Machine-learning estimates for real and hypothetical materials (not calculations):

Within ML-r2SCAN and r2SCAN+rVV10, tetragonal BaGeIn₆S₃Te₉ (space group P4̄2m) is found to have a high-frequency dielectric constant of 7.69.

monoclinic AsMnO₆Se (space group C2/c) (at a temperature of 300 K) was studied in ML-r2SCAN+U, where its κL (isotopically pure) equals 13.0 W/m-K.

orthorhombic Ho₃MnO₇Sc (space group P222₁) was studied in ML-r2SCAN and HSE06, where its high-frequency dielectric constant equals 3.88.

Within ML-r2SCAN+rVV10, rhombohedral Ag₄Sn₃Te₈ (space group R3̄m) is found to have a formation energy per atom of -0.09 eV atom⁻¹.